Surrogate-model predictions for materials that may not exist.

Crystal, Symmetry, System, Method, Remark, Result
Cu2PtO3, "C2/m, No. 12", -, ML-r²SCAN, -, cohesive energy E_c 4.27 eV per atom
YFe2RhN, "P4/mmm, No. 123", -, ML-r²SCAN, "probably metallic, and in good metals electrons carry most of the heat", lower limit of lattice thermal conductivity 1.14 W/(m·K)
Ba3GeF2, "Fddd, No. 70", -, ML-r2SCAN+rVV10 shifted to the HSE06 gap, -, long-wavelength refractive-index anisotropy 0.32
TaV2Mo2, "R-3m, No. 166", -, ML-r²SCAN, -, spectral reflectance R(λ) at 633 nm 60.5 %
Ba2BiAlS5(010) surface, "Cmc21, No. 36", -, ML-r2SCAN+rVV10, -, average surface stress (f_xx + f_yy)/2 (positive in tension) 0.10 N/m
CsHg5Cl11, C2/m, "(110) surface, from the bulk band edges", ML-r2SCAN+rVV10, -, CBM depth below vacuum 4.28 eV
ScSiBi3Se8, "I-42d, No. 122", -, ML-r2SCAN+rVV10 and r2SCAN, -, highest polar LO phonon frequency 466 1/cm
HfBeZnCO6, Pnma, -, ML-r²SCAN, -, average longitudinal optical (LO) phonon energy 65.2 meV
Ru(PO4)Cl, "C2/c, No. 15", -, ML-HSE06, -, estimated band gap with SOC 2.19 eV
C19H15N2Ta, "P-1, No. 2", -, ML-r2SCAN+rVV10 shifted to the HSE06 gap, -, index of refraction n for 589 nm light 2.17
Li2HgZnBi2, "P21/m, No. 11", -, ML-r2SCAN+D4, -, cell volume per atom 24.2 Å³/atom
Mg2TeSe, P4/mmm, -, ML-r²SCAN, -, shear-wave speed c_s 2.91 km s⁻¹
Gd6GaFe3Pd12, "P4/mmm, No. 123", -, ML-r²SCAN, -, spontaneous magnetization 0.371 T
Li7NbO6, "R3, No. 146", -, ML-r²SCAN, -, Fröhlich α (holes) 4.9
KHMnSi4O10, "P-1, No. 2", -, ML-HSE06, -, electronic polarizability 17.9 Å³ per formula unit
Sr2CaNi4Sb3, "P-4m2, No. 115", -, ML-r²SCAN, -, Pugh's ductility index (B/G) 2.34
Sr4GeO6, "R-3c, No. 167", temp. 300 K, ML-r²SCAN, -, frequency at which the normalised accumulated lattice thermal conductivity reaches 90% 188 1/cm
CoIr3, Pmmn, -, ML-r²SCAN, -, spontaneous magnetization 0.717 T
Fe9Sn, "P4/m, No. 83", -, ML-r²SCAN, -, interband ε_2 at 5 eV 6.42
ZnFe3SeS3O16, "P21, No. 4", -, ML-r2SCAN + spin-orbit coupling, -, VB spin-splitting coefficient α 0.0646 eV Å
Ni5Ir, Cmmm, -, ML-r²SCAN, -, lowest bare plasma energy over all polarisations 5.39 eV
Ag2PdGa, "P4/mmm, No. 123", -, ML-r²SCAN, -, lowest bare plasma energy over all polarisations 6.44 eV
ZnIn2O2Te2, "C2, No. 5", -, ML-r2SCAN+rVV10 and r2SCAN, -, largest shear component of the piezoelectric strain tensor 16.8 pC/N
PrSb3Si2, "P6/mmm, No. 191", -, ML-r²SCAN, -, cell volume per atom 27.1 Å³/atom